Learned estimates of DFT results for real and hypothetical materials (not simulated directly).

* C6H4GaTe2Cl (C2/c): ML-r2SCAN+rVV10 E_CB2 − E_CB1 0.03 eV
* V2MgHf6Cs2O19 (C2/m, no. 12): ML-DFT (r2SCAN) E_CB2 − E_CB1 0.11 eV
* ScNaTe2 (R-3m, no. 166): ML-r2SCAN+rVV10 E_CB2 − E_CB1 1.29 eV
* VTa3Cs3IBr22 (C2, no. 5): ML-r2SCAN+rVV10 E_CB2 − E_CB1 0.09 eV
* CaZrS3O12 (R3c, no. 161): ML-DFT (r2SCAN) E_CB2 − E_CB1 0.00 eV
* SrSbO2Br (Cmcm, no. 63): ML-DFT (r2SCAN) E_CB2 − E_CB1 0.57 eV
* VTl2AgSe4 (I-42m, no. 121): ML-r2SCAN+rVV10 E_CB2 − E_CB1 0.09 eV
* HfFTeI (R3m, no. 160): ML-r2SCAN+rVV10 E_CB2 − E_CB1 1.20 eV
* Cs4BrF3 (Pm-3m, no. 221): ML-r2SCAN+rVV10 E_CB2 − E_CB1 0.29 eV
* MoO2F2 (Cmcm, no. 63): ML-r2SCAN+rVV10 E_CB2 − E_CB1 0.24 eV
* HgK2Cl2F2 (I4/mmm, no. 139): ML-r2SCAN+rVV10 E_CB2 − E_CB1 4.06 eV
* PbRbClO6 (P6_322, no. 182): ML-DFT (r2SCAN) E_CB2 − E_CB1 0.75 eV
* SmTl2Sb2S7 (C2, no. 5): ML-r2SCAN+rVV10 E_CB2 − E_CB1 0.29 eV
* TaCa2N3 (Cmc2_1, no. 36): ML-DFT (r2SCAN) E_CB2 − E_CB1 0.38 eV
* Na2Mg(VO4)(OH) (P21/c): ML-DFT (r2SCAN) E_CB2 − E_CB1 0.00 eV
* Nd4Al2O9 (P21/c): ML-DFT (r2SCAN) E_CB2 − E_CB1 0.44 eV
* BaLiBTe3 (C2/m): ML-r2SCAN+rVV10 E_CB2 − E_CB1 0.62 eV
* Sr2PO4Br (Pbcm, no. 57): ML-DFT (r2SCAN) E_CB2 − E_CB1 0.56 eV
* Ba3(VO)2(PO4)4 (P-1): ML-DFT (r2SCAN) E_CB2 − E_CB1 0.01 eV
* ScGa3C3 (P63/mmc): ML-DFT (r2SCAN) E_CB2 − E_CB1 0.01 eV
* BiRbS2 (R-3m, no. 166): ML-r2SCAN+rVV10 E_CB2 − E_CB1 1.51 eV
* Li2Si2O5 (Pbcn): ML-DFT (r2SCAN) E_CB2 − E_CB1 0.85 eV
* Rb2GeBi3F15 (Cmcm, no. 63): ML-r2SCAN+rVV10 E_CB2 − E_CB1 0.17 eV
* Ra4Cs3TeAs3 (C2/m, no. 12): ML-r2SCAN+rVV10 E_CB2 − E_CB1 0.68 eV
* C7H8Br6O2Tc (P-1): ML-r2SCAN+rVV10 E_CB2 − E_CB1 0.03 eV
* K2SrGeCl6 (R3): ML-r2SCAN+rVV10 E_CB2 − E_CB1 0.39 eV
* Li8As2Se (R-3m, no. 166): ML-r2SCAN+rVV10 E_CB2 − E_CB1 1.48 eV
* NaFrS (P4/nmm, no. 129): ML-r2SCAN+rVV10 E_CB2 − E_CB1 0.62 eV
* NbCu2RbTe4 (Ama2, no. 40): ML-r2SCAN+rVV10 E_CB2 − E_CB1 0.03 eV
* IrSF (R3m, no. 160): ML-r2SCAN+rVV10 E_CB2 − E_CB1 0.90 eV
* SnNa2Cl6 (P-31m, no. 162): ML-r2SCAN+rVV10 E_CB2 − E_CB1 3.48 eV
* ScOHSe (P2_1/m, no. 11): ML-DFT (r2SCAN) E_CB2 − E_CB1 0.09 eV